Neural-network predictions for known or invented materials (not first-principles results)

Calculations on TlNpMg2KGe2Br14 (P-31c, no. 163) with ML-HSE06 yield a predicted band-gap energy of 2.24 eV.
Calculations on PtCa2SiO6 (P21/c, no. 14) with ML-HSE06 yield a predicted band-gap energy of 2.75 eV.
Calculations on C12H12N2O7 (P21212, no. 18) with ML-HSE06 yield a predicted band-gap energy of 3.80 eV.
Calculations on Cs5CoSe4 (Pbca) with ML-HSE06 yield a predicted band-gap energy of 1.88 eV.
With ML-HSE06, we obtain for Bi2Pt2FeSc (Pmn21, no. 31) a predicted band-gap energy of 0.00 eV.
With an ML model of an optimally tuned hybrid with spin-orbit coupling, we obtain for Ga2AgSbP4 (I-42m, no. 121) a predicted band-gap energy of 1.15 eV.
With ML-HSE06, we obtain for Ag2NCu2F3 (Cmcm, no. 63) a predicted band-gap energy of 1.66 eV.
With ML-HSE06, we obtain for InKSiS4 (Cmcm, no. 63) a predicted band-gap energy of 2.74 eV.
Calculations on Tl2Ta3USrO13 (P21212, no. 18) with ML-HSE06 yield a predicted band-gap energy of 2.40 eV.
With ML-HSE06, we obtain for Nb3AlO6 (P63/mcm, no. 193) a predicted band-gap energy of 1.81 eV.
With ML-HSE06, we obtain for Li3VO4·8H2O (P1, no. 1) a predicted band-gap energy of 5.68 eV.
With ML-HSE06, we obtain for Ta2BaK2O7 (I4/mmm, no. 139) a predicted band-gap energy of 3.53 eV.
With ML-HSE06, we obtain for BeLiRbH4 (Pmmn, no. 59) a predicted band-gap energy of 5.56 eV.
With ML-HSE06, we obtain for Zn4NiLa (F-43m, no. 216) a predicted band-gap energy of 0.00 eV.
Calculations on Pa7H2C7O2 (I4/mmm, no. 139) with ML-HSE06 yield a predicted band-gap energy of 0.00 eV.
With ML-HSE06, we obtain for BiAs3Se6 (Pmc21) a predicted band-gap energy of 1.21 eV.
With an ML model of an optimally tuned hybrid, we obtain for C2H5O5P (P212121, no. 19) a predicted band-gap energy of 9.94 eV.
Calculations on NaScTi2Se2S4 (C2/m) with ML-HSE06 yield a predicted band-gap energy of 1.09 eV.
With ML-HSE06, we obtain for Bi2AgNb2La3O13 (P21/c, no. 14) a predicted band-gap energy of 3.35 eV.
With ML-HSE06, we obtain for LaScTe3 (Fddd, no. 70) a predicted band-gap energy of 0.78 eV.
Calculations on HgMnCl4 (P4/nnc, no. 126) with ML-HSE06 yield a predicted band-gap energy of 3.09 eV.
With ML-HSE06, we obtain for Tl3Ta6Pu2KO24 (P21/c, no. 14) a predicted band-gap energy of 2.55 eV.
Calculations on ZnCa2As2 (Pmmn, no. 59) with ML-HSE06 yield a predicted band-gap energy of 1.06 eV.
Calculations on Al2Zn3N24 (P21/c, no. 14) with ML-HSE06 yield a predicted band-gap energy of 4.48 eV.
Calculations on LiCuI2 (I-42d) with ML-HSE06 yield a predicted band-gap energy of 3.77 eV.
Calculations on Bi3ScS6 (I41/amd, no. 141) with ML-DD-r2SCANH with spin-orbit coupling yield a predicted band-gap energy of 1.38 eV.
Calculations on Al3YC3 (P63mc, no. 186) with ML-HSE06 yield a predicted band-gap energy of 0.73 eV.
Calculations on MnMg11Se8As4 (P1, no. 1) with ML-DD-RSH-CAM with r2SCAN's spin-orbit coupling yield a predicted band-gap energy of 2.07 eV.
Calculations on Mg3LaN3 (Pc, no. 7) with ML-HSE06 yield a predicted band-gap energy of 2.51 eV.
Calculations on VLaBaSeS2 (Cmcm, no. 63) with ML-GW (G₀W₀@r2SCAN) yield a predicted band-gap energy of 0.62 eV.
With ML-HSE06, we obtain for Ba4Mg2Sr2NAs3F4 (Amm2) a predicted band-gap energy of 1.81 eV.
With ML-HSE06, we obtain for MgY2GeO6 (R-3, no. 148) a predicted band-gap energy of 6.50 eV.